ML estimates for real and hypothetical materials (not calculations):

Task: estimate the ML-r2SCAN with HSE06 band edges result for Al replacing Sn ($\mathrm{Al_{Sn}}$) in rhombohedral CaF$_{6}$Sn (space group R$\bar{3}$) (in the growth that favours it most) (remark: further charges may be stable).
Answer: E$_{form}$ (E$_{F}$ at midgap) 0.22 eV

Q: What does ML-r2SCAN with HSE06 band edges give for Ca replacing Se ($\mathrm{Ca_{Se}}$) in hexagonal InSe$_{3}$Y (space group P6$_{3}$cm) (in the growth that favours it most) (remark: further charges may be stable)?
A: The E$_{form}$ (E$_{F}$ at midgap) is 1.78 eV.